Calculated results with some random noise added

crystal  symmetry  case  functional  remark  result
ordered Hf0.5Zr0.5O2  Pc  W–O defect pair (W_Hf–O_i), alloy in an ordered configuration  approximate HSE06 hybrid DFT  -  transition level above valence band (-1/-2) 3.93 eV
alpha-aluminum(III) oxide  R-3c  C–vacancy defect pair (C_Al–Va_Al)  approximate HSE06 hybrid DFT  C_Al–v_Al(-3) may not be converged  transition level above valence band (-2/-3) 6.07 eV